Estimates for ideal, clean interfaces

## rhombohedral KNdTe2(0001) grown on trigonal SrMg2As2(10-11)
ML-r2SCAN+rVV10 results
work of separation W_sep: 0.4 J/m2

## P4/mbm Nb3Si2(100) on Pm-3m ScPt3(111)
ML-r2SCAN+rVV10 results
work of separation W_sep: 4.02 J/m2

## tetragonal HfSiS(001) grown on C15 MgCu2(100)
ML-r2SCAN+rVV10 results
work of separation W_sep: 1.27 J/m2

## rhombohedral sodium yttrium sulfide (0001) grown on orthorhombic Rb2P3(111)
ML-r2SCAN+rVV10 results
work of separation W_sep: 0.52 J/m2

## cubic zirconium nitride (100) grown on cubic calcium sulfide (100)
ML-r2SCAN+rVV10 results
remark: this method failed a lab check: work of separation
work of separation W_sep: 0.69 J/m2

## Y(0001) on YPO4(100) (zircon structure)
ML-r2SCAN+rVV10 results
remark: this method failed a lab check: a work of adhesion's change between two substrates
work of separation W_sep: 1.32 J/m2

## rock-salt thorium monoselenide (100) grown on hexagonal CaAgAs(10-10)
ML-r2SCAN+rVV10 results
remark: this method failed a lab check: work of separation
work of separation W_sep: 1.36 J/m2

## hexagonal zirconium(0001) grown on tetragonal copper dialuminide (211)
ML-r2SCAN+rVV10 results
work of separation W_sep: 3.45 J/m2

## monoclinic tantalum diarsenide (20-1) grown on δ-Ni2Si(101)
ML-r2SCAN+rVV10 results
work of separation W_sep: 2.55 J/m2

## hexagonal palladium monotelluride (0001) grown on trigonal magnesium iodide (0001)
ML-r2SCAN+rVV10 results
remark: this method failed a lab check: work of separation
work of separation W_sep: 0.45 J/m2

## Fm-3m Na2O(111) on I41/amd HfSiO4(100)
ML-r2SCAN+rVV10 results
work of separation W_sep: 0.55 J/m2

## P4/nmm LaCuOSe(100) on Fm-3m Na2Te(110)
ML-r2SCAN+rVV10 results
work of separation W_sep: 0.58 J/m2

## CrB-type nickel monoboride (110) grown on orthorhombic BaAg2(112)
ML-r2SCAN+rVV10 results
work of separation W_sep: 2.21 J/m2

## hexagonal manganese antimonide (10-10) grown on orthorhombic iridium monosilicide (101)
ML-r2SCAN+rVV10 results
work of separation W_sep: 1.97 J/m2

## trigonal GST(0001) grown on zircon-type gadolinium vanadate (100)
ML-r2SCAN+rVV10 results
work of separation W_sep: 0.3 J/m2

## Pm-3m NbIr3(100) on R-3m TlSbTe2(0001)
ML-r2SCAN+rVV10 results
remark: this method failed a lab check: work of separation
work of separation W_sep: 1.64 J/m2

## cubic cobalt disilicide (110) grown on hexagonal Ti2AlC(0001)
ML-r2SCAN+rVV10 results
work of separation W_sep: 4.84 J/m2

## orthorhombic copper germanium telluride (010) grown on cubic Co2MnSi(111)
ML-r2SCAN+rVV10 results
work of separation W_sep: 2.35 J/m2

## Pm-3m CuAu3(111) on P63/mmc Sr(0001)
ML-r2SCAN+rVV10 results
work of separation W_sep: 2.31 J/m2

## cubic rubidium calcium fluoride (110) grown on rhombohedral RbDyO2(10-14)
ML-r2SCAN+rVV10 results
work of separation W_sep: 0.72 J/m2

## orthorhombic zirconium digermanide (010) grown on kesterite CZTS(100)
ML-r2SCAN+rVV10 results
remark: this method failed a lab check: work of separation
work of separation W_sep: 1.91 J/m2

## Im-3m Li(110) on P6/mmm LaZn5(11-21)
ML-r2SCAN+rVV10 results
work of separation W_sep: 1.63 J/m2

## Ruddlesden-Popper Ba2ZrS4(001) grown on cubic Ca3BiN(100)
ML-r2SCAN+rVV10 results
work of separation W_sep: 0.96 J/m2

## hexagonal tungsten carbide (11-20) grown on tetragonal Nb3Si(110)
ML-r2SCAN+rVV10 results
work of separation W_sep: 5.56 J/m2